Machine-learning estimates, not calculations

1. P6/mmm SrAg₅(0001) deposited on Fm3̄m thorium mononitride (111): ML-estimated r2SCAN+rVV10 work of separation (WoS) 2.41 J/m2
2. Pm3̄m ZrRu(110) deposited on Pm3̄m TaIr₃(110): ML-estimated r2SCAN+rVV10 work of separation (WoS) 5.03 J/m2
3. I4/mmm In(101) on P63/mmc K3As(0001): ML-estimated r2SCAN+rVV10 (remark: this method failed a lab check: work of separation) work of separation (WoS) 0.7 J/m2
4. P6₃/mmc titanium aluminum carbide 312 (0001) deposited on P3₁21 beryllium fluoride (101̄0): ML-estimated r2SCAN+rVV10 (remark: this method failed a lab check: work of separation) work of separation (WoS) 1.71 J/m2
5. Fm3̄m potassium hexafluorosilicate (111) deposited on P3̄m1 MgO₂H₂(0001): ML-estimated r2SCAN+rVV10 work of separation (WoS) 0.41 J/m2
6. I4̄ Zr₃Te(100) deposited on Pm3̄m Ti₃AlN(100): ML-estimated r2SCAN+rVV10 work of separation (WoS) 2.86 J/m2
7. P4₂/mnm tin dioxide (100) deposited on P4̄m2 Ga₂AsP(100) [zincblende (110)]: ML-estimated r2SCAN+rVV10 work of separation (WoS) 1.11 J/m2
8. P4₂/mnm V₈N(110) deposited on Immm V₃B₄(001): ML-estimated r2SCAN+rVV10 work of separation (WoS) 6.16 J/m2
9. Fm3̄m vanadium nitride (100) deposited on Pm3̄m potassium manganese fluoride (100): ML-estimated r2SCAN+rVV10 (remark: this method failed a lab check: work of separation) work of separation (WoS) 1.92 J/m2
10. P6/mmm LaGa₂(101̄2) deposited on Pnma nickel monosilicide (111): ML-estimated r2SCAN+rVV10 work of separation (WoS) 2.62 J/m2
11. Pm3̄m BaMoO₃(110) deposited on I4̄2d silver gallium sulfide (103): ML-estimated r2SCAN+rVV10 (remark: this method failed a lab check: work of separation) work of separation (WoS) 1.31 J/m2
12. Pm3̄m YAg(110) deposited on P6/mmm BaAg₅(112̄1): ML-estimated r2SCAN+rVV10 work of separation (WoS) 1.83 J/m2